At the ML model of a dielectric-dependent hybrid with spin–orbit coupling level, the junction between Sr0.5Pb0.5Ti0.25Ge0.75O3 and SrGe0.25Ti0.75O3, strained to Ba0.5Pb0.5Sn0.5Ti0.5O3 (001) (remark: this method failed a lab check) shows a valence band offset E_v(Sr0.5Pb0.5Ti0.25Ge0.75O3) − E_v(SrTi0.75Ge0.25O3) of 0.43 eV. At the ML-r2SCAN level, Ba4YNbNi2Sn2Pb2 (space group Pmn2_1) shows a CBM effective mass of 0.86 m₀. At the ML-r2SCAN+rVV10 level, a dilute solid solution of copper in antimony (Sb) (space group R-3m) shows an impurity solution energy relative to its pure element of 1.14 eV. According to ML-r2SCAN+rVV10, the RaAl4O7(001) surface (space group C2/c) has a surface energy σ of 1.39 J/m². At the ML-r2SCAN+rVV10 with HSE06 band edges level, Sn on Bi's site in Bi4Se3S3 (space group Pmc21) (in the growth that favours it most) (remark: further charges may be stable) shows a defect formation enthalpy with the Fermi energy at midgap of 0.50 eV. According to ML-r2SCAN+D4, the RbKPbO3(100) surface (space group C2/c) has an ionization energy of 3.85 eV. At the ML-r2SCAN+rVV10 level, bilayer NbZrS4 (remark: this method failed a lab check) shows a work of separation W_sep of 0.327 J/m². According to ML-r2SCAN+rVV10, non-crystalline Te0.63Al0.34As0.03 (remark: a learned potential made the glass) has a Young's modulus of elasticity of 26.5 GPa. According to ML-r2SCAN+rVV10, Al(111)/Mo2C(110) (remark: this method failed a lab check) has a W_sep of 3.68 J/m². At the ML-r2SCAN+rVV10 level, the Cd4ZnS5(21-30) surface (space group P6_3mc) shows a surface energy σ of 0.55 J/m². At the ML-r2SCAN level, KYTh2O6 (space group P-3m1) (at 300 kelvin) shows a lattice thermal conductivity κ_pure of isotopically pure material of 5.9 W/mK. According to ML-r2SCAN, the Ni_Rh + Rh_Ni antisite pair in Ca2Rh5Ni4 (space group Fmmm) (charge: 0) has a close anti-site pair energy of -0.19 eV.